ML-r2SCAN predicts that UFe6W2O18 in Cm (remark: without LO-TO splitting) has a top optical phonon of 890 cm-1.
ML-r2SCAN predicts that rubidium hexafluorozirconate (Rb2ZrF6) in No. 189 (remark: without LO-TO splitting) has a top optical phonon of 522 cm-1.
ML-r²SCAN+U gives BaSrMnWO6 in F-43m (remark: without LO-TO splitting) a top optical phonon of 836 cm-1.
ML-r2SCAN predicts that YTlAl2O6 in No. 15 (remark: without LO-TO splitting) has a top optical phonon of 814 cm-1.